formula & space group & theory & ω$_p$ [eV] \\
\hline
Ta4Fe4Si7 & I4/mmm & ML-r2SCAN & 2.03 \\
Ca15Sc4Zn15Ir4 & Cmmm & ML-r2SCAN & 2.56 \\